Estimates, from a fitted model

For each compound: ML-estimated Debye temperature [K]; ML-estimated atomic volume [Å³ per atom]; ML-estimated enthalpy of formation [eV/atom]; ML-estimated thermal conductivity k [W/(cm K)]
Pt2Ga2Ce = 190 18.9 -0.95 0.151
Sr2Ti2Sb1.9As0.1OF2 = 260 19.7 -2.42 0.0155
Rh3C = 380 12.0 -0.01 0.221
ZnYbO3 = 410 11.7 -2.69 0.0498
Gd2Ni0.9Co0.1MnO6 = 430 11.1 -2.80 0.0291
Rh15As2 = 370 14.0 -0.14 0.234
Cr2Ga2Fe2O9 = 600 10.3 -2.11 0.069
CsCa2In4Pd3 = 190 25 -0.60 0.220
VCo3S6 = 360 16.2 -0.67 0.0350
Ni0.02Fe2.98TiSi = 520 12.3 -0.46 0.062
ZrSiRh = 400 15.9 -1.15 0.120
SnTi2Nb = 260 18.1 -0.36 0.129
Zn2MnSr2P2O2 = 290 16.9 -1.63 0.0242
TaCSi (Ima2) = 520 12.4 -0.46 0.216
PtNi2O4 = 420 10.4 -1.04 0.084
ScB6Rh14 = 380 12.1 -0.39 0.154